Estimates, from a fitted model

Each compound, then its ML-estimated Debye temperature [K]
LaY3S6, 309
H14Mg3N2O16Se3, 392
Ni0.85V1.8Fe0.2S4, 387
KCa5Bi3, 199
Pd2Ru, 379
hexagonal CrAs0.56Sb0.44 (P6_3/mmc, no. 194), 350
ZnRh2Se4, 256
Nb0.05Si0.95Se2, 162
LiNd6GaSe11, 236
cubic C3Hf (Pm-3m, no. 221), 461
BaEu2, 112
SnBi4S7, 204
GdCd2Cu9, 274
VCrWO7, 376
hexagonal MoCsNi2 (P6_3/mmc, no. 194), 175
YIrBi, 212